# Predictions of a model fitted to DFT for known or invented materials

ML-r2SCAN+rVV10 run on monoclinic LiNbF6 (C2/c, no. 15) finished: CBM effective mass = 25.8 m0
ML-r2SCAN+rVV10 run on monoclinic HfMo3Cl10 (C2/m, no. 12) finished: CBM effective mass = 8.0 m0